{"formula": "amorphous Y39Si38Sc16Sr7 oxide", "xc": "ML-HSE", "remark": "a learned potential made the glass", "estimated band gap Eg including band-tail states [eV]": 5.6}
{"formula": "non-crystalline (Ta2O5)0.347(La2O3)0.266(TeO2)0.387", "xc": "ML-HSE", "remark": "a learned potential made the glass", "estimated band gap Eg including band-tail states [eV]": 4.4}
{"formula": "non-crystalline (SiO2)0.913(Al2O3)0.087", "xc": "ML-HSE", "remark": "a learned potential made the glass", "estimated band gap Eg including band-tail states [eV]": 6.2}
{"formula": "non-crystalline Ge57Te39Se4 (at.%)", "xc": "ML-HSE", "remark": "a learned potential made the glass", "estimated gap without tail states [eV]": 1.3}
{"formula": "amorphous As70Y30 oxide", "xc": "ML-r²SCAN", "remark": "a learned potential made the glass", "estimated band gap Eg including band-tail states [eV]": 3.6}
{"formula": "amorphous S71Y20Sc9 oxynitride with 27% N", "xc": "ML-HSE", "remark": "a learned potential made the glass", "estimated band gap Eg including band-tail states [eV]": 4.3}
{"formula": "amorphous As28Ga5Ge4Se63", "xc": "ML-r²SCAN+D3", "remark": "a learned potential made the glass", "estimated gap without tail states [eV]": 1.7}
{"formula": "amorphous Sc52Si20Y18Ti10 oxide", "xc": "ML-HSE", "remark": "a learned potential made the glass", "estimated band gap Eg including band-tail states [eV]": 4.8}